Approximate values: calculated results with some random noise added.

Going by approximate HSE, the association energy (isolated defects minus complex) for neutral defects for the Sc_Si–Vac_C center in 4H-SiC should be 3.9 eV.
For the B_N–Be_B center in hexagonal BN, the association energy (isolated defects minus complex) for neutral defects expected from approximate HSE is about 2.00 eV.
For the association energy (isolated defects minus complex) for neutral defects of the Ge_La–Zr_La center in A-La2O3 (remark: Ge_La–Zr_La(0) has rearranged away from the named sites; the host may rearrange around Ge_La–Zr_La(0); a level of Zr_La(0) may be missing), approximate HSE yields about 2.81 eV.
The approximate HSE association energy (isolated defects minus complex) for neutral defects for B on N's site next to N on B's site in h-BN (P63/mmc) is about 6.9 eV.
We consider the Li_Ga–Mn_Ga center in wurtzite GaN (P6_3mc, no. 186), for which the approximate HSE association energy (isolated defects minus complex) for neutral defects is 1.98 eV.
With exchange and correlation described by approximate HSE, the association energy (isolated defects minus complex) for neutral defects for the Li_Ga–Sc_Ga center in hexagonal GaN is 0.0 eV.
For the association energy (isolated defects minus complex) for neutral defects for the La_Zr–Vac_O center in ZrSiO4 (I4_1/amd, no. 141), the approximate HSE value is about 3.4 eV.
The association energy (isolated defects minus complex) for neutral defects that approximate HSE assigns to the F_O–Mg_Hf center in o-HfO2 (Pca2_1, no. 29) (remark: the host may rearrange around Mg_Hf(0)) is about 5.17 eV.
The value we adopt for the approximate HSE association energy (isolated defects minus complex) for neutral defects of Zn on Ga's site next to a vacancy of Ga in zinc-blende GaSb (F-43m) (remark: the host may rearrange around Zn_Ga–v_Ga(0)) is about 0.38 eV.
Result for the N_Si–Te_Si center in diamond cubic Si, approximate HSE level, association energy (isolated defects minus complex) for neutral defects: 2.29 eV.
Checked the approximate HSE association energy (isolated defects minus complex) for neutral defects for the Al_Zn–S_O center in B4 ZnO and got about -0.28 eV.
Our approximate HSE estimate of the association energy (isolated defects minus complex) for neutral defects for the C_N–O_N center in Si2N2O (Cmc2_1, no. 36) (remark: C_N–O_N(0) has rearranged away from the named sites) is 3.4 eV.
We report the approximate HSE association energy (isolated defects minus complex) for neutral defects for the P_C–C_i center in diamond (C) (remark: P_C–C_i(0) is lower with its parts further apart) as about 3.87 eV.
When the Vac_Si–H_i center in 3C-SiC (remark: v_Si–H_i can rearrange into a lower defect; v_Si can rearrange into a lower defect) is treated with approximate HSE, the association energy (isolated defects minus complex) for neutral defects is about 4.87 eV.
Method: approximate HSE; property: association energy (isolated defects minus complex) for neutral defects; structure: the Ga_Al–Vac_O center in sapphire (Al2O3); value: 1.29 eV.
